## Pd3RuO8 in P2, O migration by the vacancy mechanism, charge: -2, path: the easiest
ML-HSE06 on a learned potential's paths results
migration barrier: 1.39 eV

## In0.5Al0.5As/InAs0.625P0.375 heterojunction on a (001) In0.1875Al0.8125P substrate
ML-HSE06+SOC results
remark: this method failed a lab check
conduction band step from In0.5Al0.5As to InAs0.625P0.375: -0.49 eV

## Ni4B3/CdSe (0001) contact
ML-r²SCAN results
specific interfacial energy: 1.37 J/m²

## tetragonal PSi4 in I41/a, neutral Si-site vacancy (V(Si)), silicon-rich environment
ML-r²SCAN results
formation energy: 2.84 eV